ML-r2SCAN+rVV10 predicts that RbTiReN4 (space group #33) has a modulus of rigidity of 17.3 GPa.

ML-r2SCAN+rVV10 gives Cs2Bi8Se13 (space group P21/m) a modulus of rigidity of 15.5 GPa.

ML-DFT (r2SCAN) gives YNi6O8 (space group Fm-3m) a modulus of rigidity of 69 GPa.

ML-DFT (r2SCAN) gives Zr4Ti2In3N3 (space group #15) a modulus of rigidity of 90 GPa.

ML-r2SCAN+rVV10 predicts that FeMo2S8(S2) (space group #2) has a modulus of rigidity of 17.4 GPa.

ML-DFT (r2SCAN) gives BaSr4O5 (space group #160) a modulus of rigidity of 48.6 GPa.

ML-r2SCAN+rVV10 gives Tb8Ti7VSb8 (space group #157) a modulus of rigidity of 50 GPa.

ML-DFT (r2SCAN) gives Ra12Ga7F (space group #148) a modulus of rigidity of 8.5 GPa.